# Predictions of a model fitted to DFT for known or invented materials

Q: What does ML-r2SCAN shifted to the HSE06 gap give for Mn3GeO4 (space group C2, #5)?
A: The predicted absorption onset energy minus bandgap is 0.203 eV.

Q: What does ML-r2SCAN+rVV10 shifted to the HSE06 gap give for Ca3Pd3(BO3)4 (space group I-43d)?
A: The predicted absorption onset energy minus bandgap is 0.186 eV.

Task: estimate the ML-r2SCAN shifted to the HSE06 gap result for Ba2AmNbO6 (space group Fm-3m, #225).
Answer: predicted absorption onset energy minus bandgap 0.172 eV

Task: estimate the ML-r2SCAN shifted to the HSE06 gap + SOC result for NaAtBr2 (space group R-3m, #166).
Answer: predicted absorption onset energy minus bandgap 0.809 eV